Compound	Space group	System	Theory	Remark	Result
AlF$_3$(01−12) with a K(110) overlayer	-	-	ML-r2SCAN+rVV10 with HSE06 band edges	-	Φ$_{Bn}$ 1.52 eV
melt-quenched amorphous germanium-antimony-tellurium-selenium (27 at.% Ge, 21 at.% Sb, 6 at.% Te and 46 at.% Se)	-	-	ML-r2SCAN+rVV10	a learned potential made the glass	formation energy E$_f$ -0.11 eV atom⁻¹
ZnO(0001)–Ca$_5$Ag$_3$ interface	-	-	ML-r2SCAN with HSE06 band edges	this method failed a lab check	Φ$_{Bn}$ -0.33 eV
MgMnP	Pnma	-	ML-r2SCAN meta-GGA	-	G 55 GPa
PtMg$_8$Si$_2$	C2/m	-	ML-r2SCAN meta-GGA	-	ω$_p$ 3.65 eV
tetragonal Bi$_2$OS$_2$(001) grown on orthorhombic Cu$_2$CdGeS$_4$(010)	-	-	ML-r2SCAN+rVV10 with HSE06 band edges	-	valence band offset of Bi$_2$OS$_2$ with respect to Cu$_2$CdGeS$_4$ 0.05 eV
MgCrO4	P2/c	Mg migration by the vacancy mechanism, charge: 2, path: the easiest	ML-r2SCAN on a learned potential's paths	-	migration barrier E$_m$ 1.29 eV
melt-quenched amorphous molybdenum-carbon-hydrogen (45 at.% Mo, 49 at.% C and 6 at.% H, 2.249 g/cm3)	-	-	ML-r2SCAN+rVV10	a learned potential made the glass	formation energy E$_f$ 0.35 eV atom⁻¹